# Learned estimates of DFT results for materials that may not exist (not first-principles results)

Formula	Space group	Method	Incompressibility K [GPa]
Tm₂Pd₇B₃	P6/mmm, #191	ML-r2SCAN	174
Sr₂CaZn₂Al₇	R-3m, #166	ML-r2SCAN	61
SrNiSn	C2/m, #12	ML-r2SCAN	39
VCo2Ir	I4/mmm	ML-r2SCAN	226
Ag₂CdSiTe₄	I-42m, #121	ML-r²SCAN+rVV10	48
TlNiAtO₆	P312, #149	ML-r²SCAN+U	115
Zr₈Sc₁₀Zn₁₃Sn	Cmmm, #65	ML-r2SCAN	91
AlIn7TeW7O20	P21	ML-r2SCAN	60